| compound | space group | method | optical dielectric constant |
|---|---|---|---|
| BaAl12Si4O27 | P-3 | ML-r²SCAN | 3.1 |